Estimates for ideal, clean interfaces

* Re(0001) deposited on TaN-terminated TaN(0001) (ε-TaN type): ML-predicted r2SCAN+rVV10 (remark: this method has passed no lab check, and failed one on pairs that react) interfacial cleavage energy 3.4 J/m2